Within ML-DFT (r2SCAN), Sr2Ca3Si4 (space group P21/c) is found to have an estimated band gap of 0.0 eV.